Estimates, from a fitted model

# ML-estimated tensile modulus [GPa]; ML-estimated Debye temperature [K]; ML-estimated indentation hardness [gigapascals]; ML-estimated average atomic volume [Å³]; ML-estimated coefficient of thermal conductivity [W/m·K]
CsBiF4 = 38.6, 190, 1.34, 19.3, 0.65
Cr0.95Sb0.05Cl3 = 35.7, 250, 2.30, 22, 1.8
Cu2MoSi4 = 232, 540, 8.0, 13.7, 20
TaNbBi2O8 = 133, 320, 4.84, 13.7, 1.2
TiCu2 = 145, 370, 3.40, 13.3, 31
Nb3.49Fe9.51 (R-3m) = 232, 420, 11.4, 12.9, 15
Hf0.3Zr0.7B1.97 = 524, 820, 20.2, 10.1, 100
GeB2W5 = 394, 400, 18.3, 12.7, 20